## orthorhombic dicalcium stannide, Tl-on-Ca substitution (TlCa)
ML-r2SCAN with HSE06 band edges results
remark: further charges may be stable
(0/−) charge transition level above the VBM: 0.0 eV

## La2SF4 (P42/mnm)
ML-DFT (r2SCAN) results
optical dielectric constant: 3.6

## Li7S10 (P63/m), (21-30) facet
ML-DFT (r2SCAN) results
E_ads of NH3 (r2SCAN): -0.8 eV

## K5Rb5Y2Se8 (Pmn21)
ML-r2SCAN+rVV10 results
isotopically pure average lattice thermal conductivity at 300 K (r2SCAN, BTE): 0.4 W/m-K

## Bi2NiSiO6 (R3)
ML-r2SCAN+U results
bulk modulus K: 130 GPa

## Zr (P63/mmc), dilute Ni solute
ML-DFT (r2SCAN) results
impurity solution energy relative to its pure element: 0.6 eV

## La2Y2As3S (Cmmm)
ML-hybrid DFT (HSE06) results
predicted E_g: 0.0 eV

## LuGe16Pd7Rh8O14 (P-4m2)
ML-r2SCAN+rVV10 results
bulk modulus K: 136 GPa